According to ML-r²SCAN+U, rhombohedral Ca3Ni3PdO8 (space group R-3m) has a bulk elastic modulus of 139 GPa.
According to ML-r²SCAN+rVV10, orthorhombic Au3InSb2 (space group Cmcm) has a bulk elastic modulus of 90 GPa.
According to ML-r2SCAN, tetragonal Sr2MgZn3Ga4 (space group P-4m2) has a bulk elastic modulus of 55 GPa.
According to ML-r2SCAN, hexagonal TiNbGa (space group P63/mmc) has a bulk elastic modulus of 156 GPa.
At the ML-r²SCAN+rVV10 level, Hg2SnS4 (space group I-4) shows a bulk elastic modulus of 38 GPa.
According to ML-r2SCAN, trigonal CsHf4Al2Si8 (space group P-3m1) has a bulk elastic modulus of 76 GPa.
At the ML-r²SCAN+rVV10 level, orthorhombic Mg4Al8Si3GeN16 (space group Pmn21) shows a bulk elastic modulus of 193 GPa.
According to ML-r2SCAN, orthorhombic CaAl4S7 (space group Pmn21) has a bulk elastic modulus of 25 GPa.